Estimates from a network trained on simulations for possibly hypothetical materials.

Compound  Symmetry  System  Theory  Remark  Result
ScNi2 on Ge(110)  -  -  ML-r²SCAN  -  interfacial energy per unit area (γ_int) 0.04 J/m2
monoclinic NaAsSeS  Cc, monoclinic  -  ML-r2SCAN+rVV10  -  hole eff. mass 0.97 m_0
CaₓPb₁₋ₓSnO₃ (x = 0.5)–LaAlO₃ heterointerface (substrate: PbZr₀.₇₅Sn₀.₂₅O₃(001))  -  -  an ML model of a dielectric-dependent hybrid + SOC  this method failed a lab check  conduction band offset Ec(second layer) − Ec(first layer) 1.27 eV
monoclinic CsSbS₂  C2/c, monoclinic  (0 0 1) slab, from the bulk band edges  ML-r2SCAN+rVV10  -  E_vac − E_VBM 4.63 eV
melt-quenched amorphous Ti-Al-Ta-O (cation ratio Ti:Al:Ta = 39:35:26)  -  -  ML-r2SCAN+rVV10  a learned potential made the glass  material density 5.03 g/cm³
tetragonal CuRh₅Fe₄  P4/mmm, tetragonal  -  ML-PBEsol + SOC  -  resistivity ρ at 300 K 7.9 micro-ohm cm
CaCO3  R-3c  F on O's site  ML-HSE  further charges may be stable  trap level Et − Ev (0/−) 4.25 eV
R-3m RbTmO2(0001) on P-3m1 SrMg2Bi2(0001)  -  -  ML-r2SCAN+rVV10 with HSE06 band edges  4f levels left out  valence band offset Ev(film) − Ev(substrate) 0.20 eV
orthorhombic ZnRh₂YCa  Imm2, orthorhombic  -  ML-r²SCAN  -  rigidity modulus 34.9 GPa
orthorhombic NiTi₆EuO₁₅  P2₁2₁2₁, orthorhombic  -  ML-r2SCAN+U and HSE06  -  static dielectric constant κ 39.8
triclinic Cr₂Ca₅N₇  P-1, triclinic  -  ML-r²SCAN  -  formation energy from the elements -1.15 eV per atom
Zn₃Mo₂O₉(001) contacted by YB₂(11-20)  -  -  ML-r2SCAN+rVV10 with HSE06 band edges  this method failed a lab check  n-type Schottky barrier 0.94 eV
VN(100)–1L-SnS interface  -  -  ML-r2SCAN+rVV10  -  unrelaxed W_sep 0.66 J/m2
glassy strontium gallium scandium oxynitride (Sr$_{0.63}$Ga$_{0.3}$Sc$_{0.07}$O$_{0.695}$N$_{0.327}$)  -  -  ML-r²SCAN  a learned potential made the glass  formation energy E_f -2.11 eV per atom
La3CuSiS7  P63  Cu on Si's site  ML-HSE  further charges may be stable  trap level Et − Ev (0/−) 0.47 eV
NaTaO₃–PbSnₓTi₁₋ₓO₃ (x = 0.5) heterointerface (substrate: Ba₀.₅Pb₀.₅Sn₀.₅Ti₀.₅O₃(001))  -  -  an ML model of a dielectric-dependent hybrid + SOC  this method failed a lab check  conduction band offset Ec(second layer) − Ec(first layer) 0.02 eV